Estimated by a model fitted to DFT

{"compound": "germanium", "system": "N on Ge's site next to P on Ge's site", "method": "ML-estimated HSE06", "binding energy with the Fermi level at the valence band's top [eV]": 0.42}
{"compound": "wurtzite GaN", "system": "Hf substituting for Ga with the Na interstitial as its nearest neighbour", "method": "ML-predicted HSE06", "complex binding energy, Hf_Ga(+1) + Na_i(+1) → Hf_Ga–Na_i(+2) [eV]": -0.38}
{"compound": "wurtzite AlN", "space_group": "P63mc", "system": "nearest-neighbor pair of a Na interstitial and a vacant Al site", "method": "surrogate HSE06", "association energy for v_Al(-3) + Na_i(+1) → v_Al–Na_i(-2) [eV]": 3.7}
{"compound": "wurtzite ZnO", "system": "substitutional Nb on the Zn sublattice paired with a Cl_i interstitial", "method": "ML-predicted HSE06", "binding energy for Nb_Zn(+2) + Cl_i(+1) → Nb_Zn–Cl_i(+3) [eV]": -0.83}